Note: every value here is a machine-learned estimate of the named method's result; none was calculated or measured. Some random noise has been added.

The ML-estimated r2SCAN+rVV10 result for the work of adhesion (energy per area to part the interface into relaxed surfaces, leaving the impurity where the energy is lower) of an overlayer of Cu(111) on Ni2Si(210) (Co2Si structure) with C at an areal density of 14.5 nm^-2 at the buried interface (remark: this method has passed no lab check, and failed one on pairs that react) is 1.9 J/m².
Estimated relaxed work of separation (impurity left on the energetically preferred surface) for the Mo(110)/CoSi(110) (FeSi structure) junction incorporating 9.8 Cl atoms per square nanometre (remark: this method has passed no lab check, and failed one on pairs that react) (ML-estimated r2SCAN+rVV10): about 0.5 J/m².
Next is the first-neighbour pair formed by the Sc-on-Si substitution and Al occupying one Si site in silicon, where ML-estimated HSE06 puts the neutral-pair binding energy at about 0.7 eV.
Based on ML-estimated HSE06, the binding energy (energy released when two neutral defects form a neutral pair) for the Cl_N substitutional defect immediately neighbouring Cr at a site normally held by Ga in GaN is estimated at 1.01 eV.
Our ML-estimated HSE06 estimate of the pairwise binding energy for F at a site normally held by Ge adjacent to a vacancy on the Si sublattice in SiGe (remark: all defects neutral) is 2.2 eV.
Method: ML-estimated r2SCAN; property: interfacial segregation energy (energy at the preferred interface site, taking the semiconductor interior as zero); structure: the P-on-Si substitution at the interface that SiGe(001) forms with Sb (remark: an idealized interface); value: -0.5 eV.
Within ML-estimated HSE06, the complex binding energy (sum of the two neutral formation energies minus that of the neutral pair) for B at a site normally held by Zn paired with a single S vacancy at nearest-neighbour distance in ZnS comes to about 1.42 eV.
The ML-estimated r2SCAN functional places the work of separation for TiN(001) on fluorite-type NiSi2(110) with 8.6 B atoms per square nanometre where the two meet (remark: not checked against measurements) at about 1.72 J/m2.
Within the ML-estimated r2SCAN approximation, the relaxed adhesion energy (work per area to split the interface, minimized over which surface keeps the impurity) for Pd(001)/Al2O3(11-20) (corundum structure) with Cl at a coverage of 0.33 ML between film and substrate (remark: not checked against measurements) takes the value 0.3 J/m2.
ML-estimated HSE06 puts the defect-pair binding energy (all species neutral, positive for attraction) for substitutional Bi with substitutional Cd as its nearest neighbour in Si (Fd-3m) at 1.60 eV.
We consider the nearest-neighbour pair of Ca occupying one Ce site and an interstitial Hf atom in CeO2, for which the ML-estimated HSE06 pairing energy (isolated neutral defects minus neutral pair, positive if bound) is about 3.4 eV.
For the pair dissociation energy (energy needed to split the neutral pair into isolated neutral defects) for a defect pair in bixbyite In2O3 with a vacancy on the O sublattice next to interstitial Fe, the ML-estimated HSE06 value is 0.27 eV.
For the binding energy for interstitial W adjacent to Fe substituting for Be in wurtzite BeO (remark: all defects neutral), the ML-estimated HSE06 value is 2.98 eV.
